# Neural-network predictions for materials that may not exist (not simulated directly)

With ML-r2SCAN+U+rVV10, we obtain for Mn2CaO6(0001) surface (space group P-31m) a surface energy of 0.9 J m-2.
With ML-GGA-PBEsol, we obtain for CuCoHf2Ge2(10-10) surface (space group P3m1) a surface energy of 2.2 J m-2.